Estimates, from a fitted model

Columns: ML-estimated elastic stiffness constant C44 [GPa]; ML-estimated average atomic volume [Å³]
Pr0.05Hf0.95 is 51, 22.9
Nb3.19Al0.81 is 36.0, 17.61
Ti0.7Pr0.3 is 21.7, 22.3
MgGa2HPdI9 is 7.1, 36.4
SmB2SnNi2 is 71, 13.72